Estimates for ideal, clean interfaces

Compound & Theory & Remark & Ideal work of separation [J/m2] \\
\hline
TaC(100) on a NaErS2(10-14) substrate & estimated r²SCAN+rVV10 & this method failed a lab check: work of separation & 0.7 \\
Tc(10-10) on a KLaO2(10-14) substrate & estimated r²SCAN+rVV10 & this method failed a lab check: work of separation & 1.13 \\
CuAl2(110) on a PaN(111) substrate & estimated r²SCAN+rVV10 & - & 3.03 \\
Im-3m Nb(100) on I41md NbAs(001) & estimated r²SCAN+rVV10 & - & 4.67 \\
Pm-3m FeNi3(111) on R-3 ZnPdF6(0001) & estimated r²SCAN+rVV10 & this method failed a lab check: work of separation & 2.7 \\
NbGe2(0001) on a HfB2(0001) substrate & estimated r²SCAN+rVV10 & - & 4.7 \\
Bi2TeO6(110) on a BiOCl(001) substrate & estimated r²SCAN+rVV10 & - & 0.37 \\
P-3m1 PtTe2(0001) on R-3m KLaTe2(0001) & estimated r²SCAN+rVV10 & this method failed a lab check: work of separation & 0.23 \\
Zr(0001) on a Ta2Ni(110) substrate & estimated r²SCAN+rVV10 & - & 4.55 \\
Fm-3m ScB12(110) on P-6m2 WC(11-20) & estimated r²SCAN+rVV10 & - & 4.64 \\
Pm-3m LaZn(100) on Fm-3m SrTe(100) & estimated r²SCAN+rVV10 & this method failed a lab check: work of separation & 0.73 \\
ScAs(100) on a Mo3Si(100) substrate & estimated r²SCAN+rVV10 & - & 2.08 \\
IrSi(010) on an YGa2(10-11) substrate & estimated r²SCAN+rVV10 & - & 2.83 \\
P21/m HfTe3(001) on P21/c As2S3(010) & estimated r²SCAN+rVV10 & this method failed a lab check: work of separation & 0.24 \\
PdSi(101) on an InSe(0001) [P63/mmc] substrate & estimated r²SCAN+rVV10 & this method failed a lab check: work of separation & 0.58 \\
Ag(111) on a RuP2(010) substrate & estimated r²SCAN+rVV10 & this method failed a lab check: work of separation & 1.88 \\
VRh3(100) on an YB12(100) substrate & estimated r²SCAN+rVV10 & - & 6.13 \\
Ba2Nb5O9(001) on a GeSe(100) substrate & estimated r²SCAN+rVV10 & this method failed a lab check: work of separation & 0.93 \\
Ti2N(110) on a LaCuO3(10-14) substrate & estimated r²SCAN+rVV10 & - & 6.23 \\
P4/nmm CaHBr(001) on F-43m ZnSe(100) & estimated r²SCAN+rVV10 & - & 0.38 \\
BaWO4(001) on a rhombohedral LaAlO3(01-12) substrate & estimated r²SCAN+rVV10 & - & 1 \\
Pt2Si(112) on a MgNb2O6(010) substrate & estimated r²SCAN+rVV10 & this method failed a lab check: work of separation & 0.97 \\
Cu6Sn5(100) on a Sr4As2O(001) substrate & estimated r²SCAN+rVV10 & this method failed a lab check: work of separation & 1.1 \\
HfSi(110) on an YIr2(100) substrate & estimated r²SCAN+rVV10 & - & 3.87 \\
R-3m KSmS2(0001) on P-421m BaSe3(100) & estimated r²SCAN+rVV10 & - & 0.4 \\
Pt2Te3(0001) on an In(101) substrate & estimated r²SCAN+rVV10 & - & 0.56 \\
Mo(110) on a Ba2BiSbO6(0001) substrate & estimated r²SCAN+rVV10 & this method failed a lab check: work of separation & 1.37 \\
CrB-structured YSi(111) with a CoAl(110) overlayer & estimated r²SCAN+rVV10 & this method has passed no lab check, and failed one on pairs that react & 2.72 \\
Mo2C(111) on a CaAg(111) substrate & estimated r²SCAN+rVV10 & - & 2.34 \\
Ti3AlC2(0001) on a Rb2S(110) substrate & estimated r²SCAN+rVV10 & this method failed a lab check: work of separation & 1.11 \\
ζ-Fe2N-structured Mo2C(111) with a Sc(0001) overlayer & estimated r²SCAN+rVV10 & this method has passed no lab check, and failed one on pairs that react & 3.91 \\
RbDyO2(0001) on a NbRuSb(110) substrate & estimated r²SCAN+rVV10 & - & 0.37 \\